Formula & Space group & Theory & Elastic shear modulus [GPa] \\
\hline
tetragonal CuLaGa$_{2}$ & #123 & ML-r2SCAN & 35.8 \\